These calculated values have been blurred a little, so none is exact.

System: a pair made of a Sb substitutional and interstitial F in diamond-cubic germanium; functional: approximate HSE06; binding energy (positive if they attract) (between neutral defects): 1.4 eV.
The table lists the approximate HSE06 binding energy (positive if they attract) (between neutral defects) for a pair made of a C-on-N substitution and a Ge-on-Si substitution in beta-silicon nitride (P63/m) as about 0.30 eV.
We report the approximate HSE06 binding energy (positive if they attract) (between neutral defects) for Mg on Sc's site next to Zr on Sc's site in cubic Sc2O3 (Ia-3) as 4.65 eV.
We report the approximate HSE06 binding energy (positive if they attract) (between neutral defects) for a pair made of a Zn-on-Ga substitution and interstitial F in wurtzite gallium nitride (remark: Zn_Ga–F_i can rearrange into a lower defect; F_i can rearrange into a lower defect) as about 1.36 eV.
Estimated binding energy (positive if they attract) (between neutral defects) for a pair made of a P-on-C substitution and a Ti-on-Si substitution in 4H-silicon carbide (approximate HSE06): about 1.3 eV.
When a pair made of a Sn-on-Ga substitution and a missing O atom in monoclinic InGaZnO4 (IGZO) (P2/m, an ordered alloy) is treated with approximate HSE06, the binding energy (positive if they attract) (between neutral defects) is 1.2 eV.
Next is a pair made of an Al-on-Ga substitution and a Be-on-Ga substitution in beta-gallium oxide, where approximate HSE06 puts the binding energy (positive if they attract) (between neutral defects) at -0.96 eV.
Entry for a pair made of a Cu-on-Ga substitution and a Si-on-As substitution in zinc-blende gallium arsenide (F-43m) (remark: Cu_Ga–Si_As can rearrange into a lower defect): approximate HSE06 binding energy (positive if they attract) (between neutral defects) = 0.6 eV.
At the approximate HSE06 level, the binding energy (positive if they attract) (between neutral defects) for a pair made of a C-on-B substitution and a missing B atom in h-boron nitride (remark: v_B can rearrange into a lower defect) is 3.6 eV.
Approximate HSE06 binding energy (positive if they attract) (between neutral defects) for Al on Si's site next to C on N's site in β-Si3N4 (P63/m): about 1.4 eV.
The binding energy (positive if they attract) (between neutral defects) obtained with approximate HSE06 for Cl on O's site next to S on O's site in β-Ga2O3 (C2/m) is about -0.35 eV.
